Estimates for ideal, clean interfaces

Within ML-predicted r²SCAN+rVV10, NbPd$_{3}$(001) (I4/mmm) on a LaSeF(10$\bar{1}$0) (P6$_{3}$/mmc) substrate (remark: this method failed a lab check: work of separation) is found to have an interfacial work of separation of 0.9 J/m².
LaPd$_{3}$(100) (Pm$\bar{3}$m) on an YPO$_{4}$(110) (I4$_{1}$/amd) substrate was studied in ML-predicted r²SCAN+rVV10 (remark: this method failed a lab check: work of separation), where its interfacial work of separation equals 0.9 J/m².
HfH$_{2}$(101) (I4/mmm) on a BiOI(001) (P4/nmm) substrate was studied in ML-predicted r²SCAN+rVV10 (remark: this method failed a lab check: work of separation), where its interfacial work of separation equals 0.4 J/m².
Within ML-predicted r²SCAN+rVV10, RbAu(100) (Pm$\bar{3}$m) on a Cu$_{2}$HgGeS$_{4}$(001) (I$\bar{4}$2m) substrate is found to have an interfacial work of separation of 0.7 J/m².
WN(0001) (P$\bar{6}$m2) on a V$_{3}$Ge(110) (Pm$\bar{3}$n) substrate was studied in ML-predicted r²SCAN+rVV10, where its interfacial work of separation equals 6.8 J/m².
LaZn$_{5}$(10$\bar{1}$0) (P6/mmm) on a PrOI(001) (P4/nmm) substrate was studied in ML-predicted r²SCAN+rVV10 (remark: this method failed a lab check: work of separation), where its interfacial work of separation equals 0.5 J/m².
TaNi$_{2}$(110) (I4/mmm) on a V$_{3}$S(110) (I$\bar{4}$2m) substrate was studied in ML-predicted r²SCAN+rVV10, where its interfacial work of separation equals 3.8 J/m².
Within ML-predicted r²SCAN+rVV10, ZrB$_{2}$(11$\bar{2}$0) (P6/mmm) on a SmRh(100) (Pm$\bar{3}$m) substrate is found to have an interfacial work of separation of 4.3 J/m².
Within ML-predicted r²SCAN+rVV10, CaHBr(001) (P4/nmm) on a NaLuS$_{2}$(0001) (R$\bar{3}$m) substrate is found to have an interfacial work of separation of 0.2 J/m².
Within ML-predicted r²SCAN+rVV10, LaAlO$_{3}$(110) (Pm$\bar{3}$m) on a CdZnTe$_{2}$(100) (P$\bar{4}$m2) [zincblende (110)] substrate is found to have an interfacial work of separation of 0.4 J/m².
Within ML-predicted r²SCAN+rVV10, NaBr(110) (Fm$\bar{3}$m) on an Al$_{2}$O$_{3}$(0001) (R$\bar{3}$c) substrate is found to have an interfacial work of separation of 1 J/m².
SnF$_{3}$(110) (Fm$\bar{3}$m) on an InN(11$\bar{2}$0) (P6$_{3}$mc) substrate was studied in ML-predicted r²SCAN+rVV10, where its interfacial work of separation equals 0.9 J/m².